ML-r2SCAN+rVV10 predicts that the (11-23) surface plane of HgB₄P₄Se (space group No. 160) has a surface energy of 1.21 J/m².

ML-r2SCAN+rVV10 predicts that the (211) surface plane of zirconium monoxide (space group No. 221) has a surface energy of 1.20 J/m².

ML-r2SCAN predicts that the (110) surface plane of cadmium germanium arsenide (space group No. 122) has a surface energy of 0.57 J/m².

ML-r2SCAN predicts that the (20-1) surface of Na15AuW8O32 (space group C2/m) has a surface energy of 0.45 J/m².

ML-r2SCAN predicts that the (100) surface plane of HfMo (space group No. 198) has a surface energy of 2.23 J/m².

ML-r2SCAN gives the (110) surface plane of Ti₅Nb₂In₅Au₄ (space group No. 225) a surface energy of 1.43 J/m².

ML-r2SCAN+U gives the (110) surface plane of CaAg₂HfO₄ (space group No. 3) a surface energy of 0.86 J/m².

ML-r2SCAN predicts that the (111) surface of Ag3As (space group Pm-3m) has a surface energy of 0.61 J/m².

ML-r2SCAN predicts that the (101) surface plane of Ca₅Mo₁₃Sb₂ (space group No. 87) has a surface energy of 1.51 J/m².

ML-r2SCAN+rVV10 predicts that the (101) surface of C2H5AgN2O5 (space group P21) has a surface energy of 0.26 J/m².

ML-r2SCAN predicts that the (100) surface plane of BeGeP₂ (space group No. 33) has a surface energy of 1.04 J/m².

ML-r2SCAN predicts that the (105) surface of Lu3Ir3Sn8 (space group Immm) has a surface energy of 0.83 J/m².